Values estimated by a neural network (not first-principles results)

| compound | space group | functional | elastic tensor component C11 [GPa] |
|---|---|---|---|
| BiCu2TaNd2O9 | #55 | ML-r²SCAN | 220 |
| Al5RhCu4 | #115 | ML-r²SCAN | 196 |
| CaLaNi2Ge4 | Amm2 | ML-r²SCAN | 160 |
| Rh4VSc5 | #123 | ML-r²SCAN | 205 |
| M'-TaTbO4 | - | ML-r²SCAN | 277 |
| LaIr2GeGa | #107 | ML-r²SCAN | 250 |
| Ca8Si9Ag7Ru7Pt5 | #186 | ML-r²SCAN | 205 |
| Bi3As2SeS3 | Im-3m | ML-r²SCAN+rVV10 | 113 |
| O4BTe2 | I4/m | ML-r²SCAN | 58 |
| TiGaRa2Si2O9F | #1 | ML-r²SCAN | 155 |
| PdAgCrSr2N2 | #123 | ML-r²SCAN | 173 |
| Cu2MgLa3 | #31 | ML-r²SCAN | 60 |